Compound; Symmetry; Case; Functional; Remark; Result
LiCdN; P4/nmm; -; ML-r2SCAN; -; predicted band gap 0.1 eV
interface of GaSb0.9375As0.0625 with Al0.125In0.875As, (001) orientation, at the in-plane lattice constant of GaSb; -; -; ML-HSE06 with spin–orbit coupling; this method failed a lab check; conduction band offset of In0.875Al0.125As with respect to GaAs0.0625Sb0.9375 -0.6 eV
(0001)-oriented Mg2Zr6MnAl4Ni surface; P-3m1; -; ML-r2SCAN; -; work function φ 3.5 eV
Zr7Sc7Nb2B8N8; Pm; N migration by the vacancy mechanism, path: the easiest; ML-r2SCAN on a learned potential's paths; -; diffusion barrier 3.5 eV
(10-10)-oriented Ti3NbFe4Ir8 surface; P63/mmc; -; ML-r2SCAN; -; work function φ 4.6 eV
PdSi(111) on TiP2S6(100); -; -; ML-r2SCAN+rVV10; this method failed a lab check; interfacial work of separation 0.8 J/m²
a-In24.7Si12.7O62.5; -; -; ML-r2SCAN+rVV10; a learned potential made the glass; mass density ρ_m 5.4 g cm⁻³
interface of YScO3 with CaGe0.25Ti0.75O3, (001) orientation, at the in-plane lattice constant of SrHfO3; -; -; an ML model of a dielectric-dependent hybrid with spin–orbit coupling; this method failed a lab check; valence band offset of YScO3 with respect to CaTi0.75Ge0.25O3 -0.1 eV